Estimates from a network trained on simulations (not simulated directly):

cubic Zn₂In₂NiIr₂N in F-43m; ML-r2SCAN; bulk modulus of elasticity 178 GPa